Estimated by a model fitted to DFT

| Compound | Symmetry | System | Method | Result |
|---|---|---|---|---|
| argutite (GeO2) | - | V_O vacancy next to a Cl_i interstitial | estimated HSE06 | binding energy (positive if they attract) (Fermi level at the conduction band's bottom) 1.43 eV |
| 2H-WS2 | P63/mmc | nearest-neighbor pair of a C_W substitution and aluminum on the tungsten site | estimated HSE06 | binding energy (positive if they attract) (Al_W(-1) + C_W(-1) → Al_W–C_W(-2)) 0.42 eV |
| β-Si3N4 | P63/m | complex of zirconium in place of one silicon atom and a manganese atom at an interstitial site | ML-HSE06 | pair binding energy (Zr_Si(0) + Mn_i(+1) → Zr_Si–Mn_i(+1)) 0.61 eV |
| InGaZnO4 | P2/m | Be at an In site next to a Mg atom occupying a Zn site, an ordered alloy | ML-predicted HSE06 | binding energy of the complex formed via Be_In(-1) + Mg_Zn(0) → Be_In–Mg_Zn(-1) 0.09 eV |
| Hf0.5Zr0.5O2 in hafnia's polar orthorhombic form, with Hf and Zr in alternate (001) planes | - | As on Hf's site next to Sr on Hf's site | estimated HSE06 | binding energy for As_Hf(-1) + Sr_Hf(-2) → As_Hf–Sr_Hf(-3) 0.06 eV |
| diamond cubic Si | Fd-3m | Mn_i defect and a single C atom replacing Si side by side | surrogate HSE06 | pair binding energy for a Fermi level at the conduction band's bottom 0.19 eV |
| 4H-SiC | - | Sr occupying one C site immediately neighbouring substitutional Ge on the Si site | estimated HSE06 | binding energy associated with Ge_Si(0) + Sr_C(-1) → Ge_Si–Sr_C(-1) 0.27 eV |
| 2H-MoS2 | P63/mmc | nearest-neighbour configuration of a single H interstitial and a single Be interstitial | surrogate HSE06 | binding energy when E_F lies at mid-gap 1.32 eV |
| anatase TiO2 | I41/amd | nearest-neighbour configuration of O on the Ti sublattice and the Mn_Ti substitutional defect | ML-HSE06 | defect-pair binding energy for Mn_Ti(+1) + O_Ti(+2) → Mn_Ti–O_Ti(+3) 0.33 eV |
| α-quartz SiO2 | - | first-neighbour pair formed by the C_Si substitutional defect and one Re atom in place of a host Si atom | ML-predicted HSE06 | reaction energy gain for C_Si(0) + Re_Si(-1) → C_Si–Re_Si(-1) 1.31 eV |
| wurtzite BeO | - | extra, interstitial N atom beside W replacing a Be atom | ML-estimated HSE06 | binding energy (positive if they attract) (W_Be(0) + N_i(-1) → W_Be–N_i(-1)) 2.17 eV |
| wurtzite GaN | - | C at a site normally held by N in the first coordination shell of Ti at a site normally held by Ga | ML-predicted HSE06 | neutral binding energy 2.82 eV |
| wurtzite AlN | - | B on Al's site next to C on Al's site | surrogate HSE06 | stabilization energy of the pair in B_Al(0) + C_Al(-1) → B_Al–C_Al(-1) 0.93 eV |
| zinc-blende GaAs | F-43m | Ti on Ga's site next to interstitial Li | surrogate HSE06 | binding energy associated with Ti_Ga(+1) + Li_i(+1) → Ti_Ga–Li_i(+2) -0.29 eV |
| diamond | - | nitrogen atom at an interstitial site next to a nitrogen atom at an interstitial site | ML-HSE06 | E_B (neutral) 4.15 eV |
| alpha-Al2O3 | R-3c | Ti-on-Al substitution directly beside the Ta_Al substitutional defect | ML-estimated HSE06 | charge-conserving binding energy for Ta_Al(+1) + Ti_Al(0) → Ta_Al–Ti_Al(+1) 0.66 eV |
| cubic BN | - | first-neighbour pair formed by one Si atom in place of a host B atom and an interstitial Cr atom | estimated HSE06 | binding energy for Si_B(+1) + Cr_i(-1) → Si_B–Cr_i(0) 1.98 eV |
| β-Ga2O3 | - | complex of a vacancy on the Ga site and a Ni atom at an interstitial site | ML-HSE06 | binding energy in the neutral charge state 6.32 eV |
| zinc-blende AlAs | F-43m | W on Al's site next to interstitial H | ML-estimated HSE06 | fixed-charge binding energy (q = +1) 1.44 eV |
| o-HfO2 | Pca21 | first-neighbour pair formed by an interstitial Fe atom and one N atom in place of a host O atom | ML-estimated HSE06 | binding energy, neutral complex from neutral partners 2.3 eV |
| baddeleyite (ZrO2) | - | single Ge atom replacing Zr adjacent to Mo on the Zr sublattice | surrogate HSE06 | binding energy associated with Ge_Zr(0) + Mo_Zr(0) → Ge_Zr–Mo_Zr(0) 0.11 eV |
| rhombohedral LaAlO3 | - | Re atom occupying a La site next to Sc on the Al site | ML-estimated HSE06 | complex binding energy for total charge +4 0.22 eV |
| cuprite Cu2O | - | nearest-neighbour pair of Ag substituting for Cu and a vacancy on the Cu sublattice | ML-estimated HSE06 | binding energy in the neutral charge state 0.66 eV |
| zinc-blende GaP | - | complex of a tungsten atom occupying a gallium site and a vacancy on the gallium site | ML-HSE06 | binding energy with the Fermi level at the conduction band's bottom 0.15 eV |